Output of a DFT surrogate for real and hypothetical materials (not first-principles results):

| formula | space group | theory | result |
|---|---|---|---|
| Sr3Rh2Pd2O4 | P-3m1 | ML-r2SCAN+rVV10 | hyperbolic bandwidth 0.491 eV |
| Ag2HgGeTeSe3 | Cmmm | ML-r2SCAN+rVV10 | ZPVE 21.4 meV/atom |